Surrogate-model predictions

With estimated HSE06, we obtain for the C_Al-Ga_O complex in α-Al2O3 (R-3c) a binding energy evaluated at mid-gap of 4.07 eV.
With ML-predicted HSE06, we obtain for a complex of Zr at a Zn site and a K interstitial in wurtzite ZnO a binding energy at E_F = mid-gap of -0.94 eV.
Calculations on the interstitial Be atom with charge +2 in garnet Y3Al5O12 with ML-HSE06 yield a migration energy of 0.9 eV.
With ML-estimated r2SCAN, we obtain for the +2 state of Fe_int in ZnSe (F-43m) (zinc-blende) a hopping barrier for long-range diffusion of 0.56 eV.
With ML-estimated HSE06, we obtain for Ge occupying one Si site as a nearest neighbour of substitutional Re on the Si site in zircon, ZrSiO4 a fixed-charge binding energy (q = +2) of 0.03 eV.
With surrogate HSE06, we obtain for the nearest-neighbour pair of a single S atom replacing O and the Be-on-Ga substitution in InGaZnO4 (P2/m) (an ordered alloy) (remark: shallow levels aren't counted) a transition level above valence band (+3/+1) of 1.22 eV.
Calculations on the first-neighbour pair formed by W occupying one Zr site and substitutional B on the Zr site in monoclinic ZrO2 (P21/c) with ML-HSE06 (remark: shallow levels aren't counted) yield a -2/-3 thermodynamic level (from VBM) of 5.06 eV.
With ML-estimated HSE06, we obtain for a vacancy left by a missing Ti atom next to the Si-on-Ti substitution in rutile TiO2 (P42/mnm) a binding energy for all-neutral constituents of 0.31 eV.
Calculations on Ga at a site normally held by N immediately neighbouring Ge substituting for Al in wurtzite AlN (P63mc) with ML-estimated HSE06 (remark: shallow levels aren't counted) yield a position of the +4/+3 level above the VBM of 0.4 eV.
With ML-predicted HSE, we obtain for the vanadium interstitial paired with a substitutional silver dopant in diamond cubic Si a pair binding energy for (Ag$_{Si}$-vanadium$_{i}$) (q = +1) from Ag$_{Si}$ (q = 0) + vanadium$_{i}$ (q = +1) (energy cost of separating the pair) of 1.37 eV.
With ML-HSE06, we obtain for substitutional W on the In site in the first coordination shell of substitutional W on the In site in cubic In2O3 (remark: shallow levels aren't counted) an energy of the +6/+5 transition above the valence band top of 1.84 eV.
Calculations on the F_C-Fe_Si pair in 4H-SiC with surrogate HSE06 (remark: shallow levels aren't counted) yield a E(+1/0) − E_VBM of 1.76 eV.